Formula	Theory	Remark	Schottky barrier Φn [eV]
ZrSiTe/ML PtS₂ junction	ML-r2SCAN+rVV10 with HSE06 band edges	this method failed a lab check	0.83